ML estimates

ML-r2SCAN predicts that Al4Fe3NbO8 in P63/mmc, no. 194 has a formation energy of -2.39 eV/atom.
ML-r2SCAN predicts that Hf4Ti8Cr3Fe3H6C12 in P4mm has a bulk modulus of 197 GPa.
ML-r2SCAN predicts that Ca2Ti4CuP4IrO22 in P21/c has a mean electron effective mass of 13.9 m_e.
ML-r2SCAN+rVV10 predicts that HKN2Ru(0 0 1) in P212121, no. 19 (from the bulk band edges) has an ionization energy of 3.04 eV.